Estimates from a network trained on simulations for possibly hypothetical materials

Compound, Space group, Case, Method, Remark, Result
1L-PbI2 on an Ag(100) electrode, -, -, ML-r2SCAN+rVV10, -, unrelaxed separation energy per unit area 0.40 J m⁻²
As1 Na1 Zn1, Fddd, -, ML-r2SCAN+rVV10, -, predicted bandgap energy 0.84 eV
AlN0.0625Sb0.9375/AlAs on GaSb(001), -, -, ML-HSE06 + spin-orbit coupling, this method failed a lab check, valence-band edge of AlN0.0625Sb0.9375 above that of AlAs 0.40 eV
a-Ta27.7Pb1.5O70.8, -, -, ML-r2SCAN+rVV10, a learned potential made the glass, E-modulus 87 GPa
C3 K1 O4, P21/c, (20-1) face, ML-DFT-r2SCAN, -, E_surf 0.21 J m⁻²
D0a Cu3Al(021)/monoclinic CoGe(100), -, -, ML-r2SCAN+rVV10, this method failed a lab check, work of separation (WoS) 2.97 J m⁻²
O8 P2 Sm1 Tl1, P-3m1, -, ML-DFT-r2SCAN, -, conduction-band effective mass 0.70 m0
Ga2 O5 Sr2, P21/c, -, ML-r2SCANh, -, ion-clamped dielectric constant 3.11
Ag1 Au1 Cl2 I2, C2/c, -, ML-r2SCAN+rVV10, -, effective mass of a hole (m*_h) 1.40 m0
Cu1 Pt2 Zr1, Pmmn, (012) face, ML-DFT-r2SCAN, -, E_surf 1.91 J m⁻²
tetragonal MnIr(112) deposited on orthorhombic SrCaSn(001), -, -, ML-r2SCAN+rVV10 with HSE06 band edges, this method failed a lab check, n-type Schottky barrier height 0.52 eV
Ca1 F12 Hg2 Mg3, Pmm2, -, ML-DFT-r2SCAN, -, r2SCAN electronic dielectric constant 2.46